Surrogate-model predictions

With estimated r2SCAN+rVV10, we obtain for the Zr3Te(110)/Be(0001) interface a separation work of 3.5 J m-2. Calculations on the NdSb(100)/K2MgH4(001) interface with estimated r2SCAN+rVV10 (remark: this method failed a lab check: work of separation) yield a separation work of 0.31 J m-2. Calculations on the TaB(001)/MgCu2(111) interface with estimated r2SCAN+rVV10 yield a separation work of 3.89 J m-2. With estimated r2SCAN+rVV10, we obtain for Pm-3m BaMoO3(110) on Fd-3m LaPt2(110) a separation work of 1.88 J m-2. Calculations on the ScPt3(111)/ZrAl3(001) interface with estimated r2SCAN+rVV10 yield a separation work of 4.1 J m-2. With estimated r2SCAN+rVV10, we obtain for P6/mmm ScB2(0001) on Pm-3m PrMg(100) a separation work of 4.03 J m-2. With estimated r2SCAN+rVV10, we obtain for the Ta2N(10-10)/BaSe3(001) interface (remark: this method failed a lab check: work of separation) a separation work of 2.8 J m-2. With estimated r2SCAN+rVV10, we obtain for the monoclinic MoO2(010)/TiSb2(110) interface a separation work of 2.27 J m-2.